Machine-learning estimates, not calculations

GdGaO3(001) [Pnma] with a La3TaO7(001) [Cmcm] overlayer
functional: ML-estimated r²SCAN+rVV10
W_sep: 1.96 J m⁻²

VNi3(112) [I4/mmm] with a PrB6(111) [Pm-3m] overlayer
functional: ML-estimated r²SCAN+rVV10
W_sep: 3.24 J m⁻²

Mo(100) [Im-3m] with a Ti2N(210) [P42/mnm] overlayer
functional: ML-estimated r²SCAN+rVV10
W_sep: 4.63 J m⁻²

HfGe2(010) [Cmcm] with a LaRh(111) [Cmcm] overlayer
functional: ML-estimated r²SCAN+rVV10
W_sep: 2.63 J m⁻²